Estimated by a model fitted to DFT

## I-42m Ag2ZnSnS4(103) on F-43m HoNiSb(110)
ML-r²SCAN+rVV10 results
work of separation (WoS): 1.6 J/m²

## tetragonal Y₂BiO₂ (001) on top of cubic SrPd₂ (100)
ML-r²SCAN+rVV10 results
work of separation (WoS): 2.3 J/m²